# Values estimated by a neural network for possibly hypothetical materials (not simulated directly)

Calculations on the (010) surface of SrAlSiAsO7 in P-1, No. 2 (from the bulk band edges) with ML-DFT (r2SCAN) yield an ionization potential of 6.88 eV.
Calculations on AcOsH5 in Cmcm, No. 63 (temp. 300 K) with ML-DFT (r2SCAN) yield an isotopically pure lattice thermal conductivity of 6.9 W/(m K).